1. Ca5Cd4O9 (space group P1): ML-r2SCAN+U A^U 0.145
2. Al2Pt2O7 (space group Fd-3m): ML-r2SCAN A^U 0.223
3. rhombohedral CaAu<sub>6</sub>Ge (calcium gold germanide) (space group R-3m): ML-r2SCAN A^U 8.4
4. tetragonal Y<sub>5</sub>AuZn<sub>4</sub> intermetallic (space group P4/mmm): ML-r2SCAN A^U 0.35